Machine-learning estimates, not calculations

{"compound": "monoclinic HfO2", "space_group": "P21/c", "system": "Ti occupying one Hf site next to the P-on-O substitution", "method": "ML-predicted HSE06", "defect-pair binding energy for P_O(-1) + Ti_Hf(0) → P_O–Ti_Hf(-1) [eV]": 0.74}